Task: estimate the ML-DFT (r2SCAN) result for the (0 0 1) face of Ga₂YLaO₆ [Pmc2₁].
Answer: ionization energy 5.9 eV

Q: What does ML-r2SCAN+rVV10 give for the (2 1 1̄) face of WCa₂O₅ [P2₁/c]?
A: The ionization energy is 6.5 eV.

Q: What does ML-r2SCAN+rVV10 give for the (11-20) surface of SrCdOS [P63mc]?
A: The ionization energy is 5.0 eV.

Task: estimate the ML-r2SCAN+rVV10 result for the (0 1 0) face of ZnCs₂S₂ [Ibam].
Answer: ionization energy 3.3 eV

Q: What does ML-r2SCAN+rVV10 give for the (3 2 1) face of Cd₈Mg₂Cs₂SeO₁₀ [I4̄2m]?
A: The ionization energy is 4.4 eV.

Task: estimate the ML-DFT (r2SCAN) result for the (010) surface of Ba3Ca2O5 [Cm].
Answer: ionization energy 3.2 eV

Q: What does ML-DFT (r2SCAN) give for the (110) surface of NaLiSi2 [C2/c]?
A: The ionization energy is 3.1 eV.

Task: estimate the ML-DFT (r2SCAN) result for the (101̄10) face of DyCsSe₂ [R3̄m] (remark: 4f levels left out).
Answer: ionization energy 4.4 eV

Q: What does ML-r2SCAN+rVV10 give for the (01-11) surface of SrMg2Sb2 [P-3m1]?
A: The ionization energy is 4.1 eV.

Task: estimate the ML-r2SCAN+rVV10 result for the (0 0 1) face of InNaSiS₄ [P2₁2₁2₁].
Answer: ionization energy 5.7 eV

Q: What does ML-DFT (r2SCAN) give for the (0 0 1) face of Au₆Tl₂Mg₃Ca₃S₁₀ [P1̄]?
A: The ionization energy is 5.1 eV.

Task: estimate the ML-r2SCAN+rVV10 result for the (0 0 1) face of C₅H₄ [P2₁/m].
Answer: ionization energy 4.7 eV

Q: What does ML-r2SCAN+rVV10 give for the (1 1 0) face of InTmRa₂Se₅ [Cmc2₁] (remark: 4f levels left out)?
A: The ionization energy is 5.0 eV.

Q: What does ML-DFT (r2SCAN) give for the (11-20) surface of BaGeO3 [R3m]?
A: The ionization energy is 6.3 eV.

Q: What does ML-r2SCAN+rVV10 give for the (011) surface of KLiSn2N2 [Pmc21]?
A: The ionization energy is 3.1 eV.

Q: What does ML-DFT (r2SCAN) give for the (101) surface of SrCu5Cd2O8 [Cmmm]?
A: The ionization energy is 4.6 eV.

Task: estimate the ML-r2SCAN+rVV10 result for the (2 0 1) face of Ba₂AsO₄F [C2/m].
Answer: ionization energy 5.8 eV

Q: What does ML-DFT (r2SCAN) give for the (1 0 0) face of IrAl₅Fe₂O₁₂ [P1̄]?
A: The ionization energy is 4.6 eV.

Q: What does ML-r2SCAN+U give for the (130) surface of Mn3(TeO4)2 [Cmce]?
A: The ionization energy is 5.2 eV.

Q: What does ML-r2SCAN+rVV10 give for the (1 0 2) face of Al₂MgGeP₄ [I4̄2m]?
A: The ionization energy is 5.7 eV.

Task: estimate the ML-DFT (r2SCAN) result for the (101) surface of AuGeP [C2].
Answer: ionization energy 5.1 eV

Q: What does ML-DFT (r2SCAN) give for the (0 0 1) face of RaBaO₄ [Pnma]?
A: The ionization energy is 3.8 eV.

Task: estimate the ML-DFT (r2SCAN) result for the (110) surface of YVO4 [I41].
Answer: ionization energy 7.7 eV

Task: estimate the ML-DFT (r2SCAN) result for the (001) surface of TiNbO3N [P21/c].
Answer: ionization energy 7.2 eV

Task: estimate the ML-DFT (r2SCAN) result for the (0 1 1) face of Al₄Mg₂SiGeO₁₂ [Pbca].
Answer: ionization energy 6.9 eV

Q: What does ML-DFT (r2SCAN) give for the (100) surface of Li3Cu3Mo6O16 [P21]?
A: The ionization energy is 4.4 eV.

Q: What does ML-DFT (r2SCAN) give for the (101̄0) face of lead sesquioxide [R3c]?
A: The ionization energy is 5.7 eV.

Task: estimate the ML-r2SCAN+D4 result for the (1 0 0) face of Bi₅Cs₆Sb₃S₃ [C2/m].
Answer: ionization energy 3.1 eV

Q: What does ML-r2SCAN+rVV10 give for the (0 1 3) face of sodium zirconate [Fddd]?
A: The ionization energy is 5.0 eV.

Q: What does ML-r2SCAN+rVV10 give for the (112̄0) face of ThSrAs₂ [R3̄m]?
A: The ionization energy is 3.9 eV.

Task: estimate the ML-DFT (r2SCAN) result for the (112̄0) face of YLuO₃ [P6₃cm].
Answer: ionization energy 5.5 eV

Task: estimate the ML-DFT (r2SCAN) result for the (101) surface of BeGa2C2 [Pmmn].
Answer: ionization energy 4.1 eV